## trilithium hexahydroaluminate (No. 148)
ML-r2SCAN results
bulk modulus: 38 GPa

## KErTe2 (No. 166), vacancy-mediated Te self-diffusion, ion charge: -2, path: the easiest
ML-r2SCAN+rVV10 on a learned potential's paths results
migration barrier: 1.6 eV

## Ge(110)/HfMo2 interface
ML-r2SCAN results
interface energy: 0.4 J/m²

## PtO homobilayer
ML-r2SCAN+rVV10 results
remark: this method failed a lab check
work of separation: 0.53 J/m²

## LaZn4Si2 (No. 140)
ML-r2SCAN results
plasma frequency: 4.4 eV

## Ta5Ni2B5 (No. 63)
ML-PBEsol results
resistivity at 300 K: 27 μΩ cm

## MgZnSiO4 (No. 146), calculated at 300 K
ML-r2SCAN results
isotopically pure lattice thermal conductivity: 8 W/(m K)

## glassy Hf26.4Sc8.3O65.3
ML-r2SCAN+rVV10 results
remark: a learned potential made the glass
formation energy: -3.8 eV/atom